Learned estimates of DFT results for possibly hypothetical materials:

Crystal  Space group  Method  Crystal density [g cm⁻³]
Sn₃VZn₄Te₈  R3̄m  ML-DFT-r2SCAN  6.09
Be₃₁CuS₃₂  Fmm2  ML-DFT-r2SCAN  2.37
Sr3Rh4  Immm  ML-DFT-r2SCAN  6.39
Ti₉Se₂  Pbam  ML-r2SCAN+rVV10  5.29